Estimated by a model fitted to DFT

PbS(100) (Fm-3m)/AgLaOS(001) (P4/nmm) interface by ML-r²SCAN+rVV10 → ideal work of separation 1.13 J m-2
Hf(0001)/B-terminated TaB2(0001) by ML-r²SCAN+rVV10 (remark: this method has passed no lab check, and failed one on pairs that react) → ideal work of separation 6.7 J m-2
Pt5Se4(001) (P21/c)/InGaP2(100) (P-4m2) [zincblende (110)] interface by ML-r²SCAN+rVV10 (remark: this method failed a lab check: work of separation) → ideal work of separation 0.84 J m-2
TiNiSn(110) (F-43m)/MgF2(110) (P42/mnm) interface by ML-r²SCAN+rVV10 → ideal work of separation 0.63 J m-2